Compound, Space group, System, Method, Result
Sr6TiO8, Fm-3m, (111)-oriented surface, an ML model of the study of adsorption in HSE06 (starting from r2SCAN's structures), adsorption energy of CO by HSE06 -1.3 eV
AlIrO3, P63/mmc, (0001)-oriented surface, an ML model of the study of adsorption in HSE06+D4 (starting from r2SCAN+rVV10's structures), adsorption energy of S by HSE06+D4 -0.8 eV
CaNi2O4, I41/amd, (100)-oriented surface, ML-RPBE, adsorption energy of O by RPBE 2.4 eV
Mg2ZnCd3Se6, Pnma, (100) surface, an ML model of the study of adsorption in HSE06 (starting from r2SCAN+rVV10's structures), adsorption energy of S by HSE06 0.8 eV